To the reader: each result here is what a machine-learned model estimates the named functional would give, not a calculation or measurement. Some random noise has been added.

The table lists the surrogate HSE06 E$_{b}$ (energy released on pairing) for neutral defects for a Ti interstitial defect complexed with an O interstitial defect in gallium antimonide-I as about 2.1 eV.
According to surrogate r²SCAN, the interfacial segregation energy (energy at the preferred interface site, taking the semiconductor interior as zero) for the Pd_i defect at the interface that Si(001) forms with a-SiO₁.₂₂N₀.₅₂ (remark: an idealized interface; a learned potential made the glass) equals -0.5 eV.
Result for the Bi(0001)/CoSi₂(111) interface with 13.1 H atoms per square nanometre (remark: this method has passed no lab check, and failed one on pairs that react), surrogate r²SCAN+rVV10 level, relaxed separation work (lower of the values for leaving the impurity on the film or on the substrate): 0.4 J/m².
For reference, the surrogate r²SCAN film-substrate work of separation (including relaxation, with the impurity remaining on the surface where it is more stable) for Cr(110) on MgO(110) with B impurities at 4.0e14 cm⁻² where the two meet (remark: not checked against measurements) is 2.5 J/m².
Property: segregation energy per dopant atom; system: a single C interstitial located at the SiGe(001)/LuSi (CrB type) boundary (remark: an idealized interface); surrogate r²SCAN value: about -2.42 eV.
For reference, the surrogate r²SCAN dopant segregation energy (positive if the dopant prefers the semiconductor interior to every interface site) for one Al atom in an interstitial position at the interface of Si(001) with an overlayer of NbCo₂Ga (relaxed from COD 1524143) (remark: an idealized interface) is -1.92 eV.
In this work, the relaxed adhesion energy (work per area to split the interface, minimized over which surface keeps the impurity) for a layer of Ni(111) on a substrate of baddeleyite-type ZrO₂(111) with H at a dose of 2.0e14 cm^-2 sandwiched between them (remark: this method failed a lab check: a work of adhesion's change between two substrates) at the surrogate r²SCAN+rVV10 level is about 1.38 J/m².
For As on Ge's site next to Fe on Ge's site in zinc-blende SiGe (F-43m, an ordered alloy), we find the surrogate HSE06 E_bind for neutral defects (energy released on pairing) to be 1.4 eV.
Evaluating the dopant segregation energy (positive if the dopant prefers the semiconductor interior to every interface site) for an interface between Ir and Ge(001) containing substitutional Te on the Ge site (remark: an idealized interface) with surrogate r²SCAN gives -1.96 eV.
The predicted segregation energy (energy change on moving the dopant from inside the semiconductor to its most stable interface site) for the Cl_i defect sitting between the TiGe₂ (C54) film and the Si(111) surface (remark: an idealized interface), using surrogate r²SCAN, is -2.1 eV.
